ML estimates for possibly hypothetical materials:

compound  method  remark  WF_eff [eV]
Pt₃Bi on a-ZrO₂, interfacial oxygen 7 nm⁻²  ML-r2SCAN meta-GGA  a learned potential made the glass; this method failed a lab check  5.61
crystalline MoHf on amorphous HfSiO4 with 4.5 O/nm² between them  ML-r2SCAN meta-GGA  a learned potential made the glass; this method failed a lab check  4.08
Ru₃Cr on a-HfO₂, interfacial oxygen 2 nm⁻²  ML-r2SCAN meta-GGA  a learned potential made the glass; this method failed a lab check  4.43
Zn₃Ti on a-ZrO₂  ML-r2SCAN meta-GGA  a learned potential made the glass; this method failed a lab check  3.85
crystalline HfTaC₂ on a-HfO₂  ML-r2SCAN meta-GGA  a learned potential made the glass; this method failed a lab check  3.87
largely disordered Ir₃Pb on a-Al₂O₃  ML-r2SCAN meta-GGA  a learned potential made the glass; this method failed a lab check  4.60
MgMo on a-ZrO₂, interfacial oxygen 4.5 nm⁻²  ML-r2SCAN meta-GGA  a learned potential made the glass; this method failed a lab check  3.58
CuW on a-Al₂O₃, interfacial oxygen 7 nm⁻²  ML-r2SCAN meta-GGA  a learned potential made the glass; this method failed a lab check  5.15
Ag₃In on a-SiO₂  ML-r2SCAN meta-GGA  a learned potential made the glass; this method failed a lab check  4.00
GaAu on amorphous SiO2  ML-r2SCAN meta-GGA  a learned potential made the glass; this method failed a lab check  4.32
NbSc on a-Al₂O₃  ML-r2SCAN meta-GGA  a learned potential made the glass; this method failed a lab check  3.49
Rh₃Lu on a-Al₂O₃  ML-r2SCAN meta-GGA  a learned potential made the glass; this method failed a lab check  4.23
Pt₃Bi on a-Al₂O₃, interfacial oxygen 2 nm⁻²  ML-r2SCAN meta-GGA  a learned potential made the glass; this method failed a lab check  5.08
crystalline AlIr on amorphous HfSiO4 with 7 O/nm² between them  ML-r2SCAN meta-GGA  a learned potential made the glass; this method failed a lab check  4.89
PtTa on a-Al₂O₃  ML-r2SCAN meta-GGA  a learned potential made the glass; this method failed a lab check  4.31
Mo₃Sn on a-HfO₂  ML-r2SCAN meta-GGA  a learned potential made the glass; this method failed a lab check  4.08
crystalline AgCd on amorphous HfO2  ML-r2SCAN meta-GGA  a learned potential made the glass; this method failed a lab check  4.12
crystalline NbAlN₂ on a-HfO₂, interfacial oxygen 7 nm⁻²  ML-r2SCAN meta-GGA  a learned potential made the glass; this method failed a lab check  4.60
W3Fe on amorphous ZrO2  ML-r2SCAN meta-GGA  a learned potential made the glass; this method failed a lab check  4.09
crystalline Ta3MoN4 on amorphous ZrO2  ML-r2SCAN meta-GGA  a learned potential made the glass; this method failed a lab check  4.44
Y₃Ir on a-SiO₂  ML-r2SCAN meta-GGA  a learned potential made the glass; this method failed a lab check  3.15
Y3Bi on amorphous ZrO2  ML-r2SCAN meta-GGA  a learned potential made the glass; this method failed a lab check  3.54
AlSn on a-HfSiO₄  ML-r2SCAN meta-GGA  a learned potential made the glass; this method failed a lab check  4.14
Tc₃Mo on a-ZrO₂  ML-r2SCAN meta-GGA  a learned potential made the glass; this method failed a lab check  4.17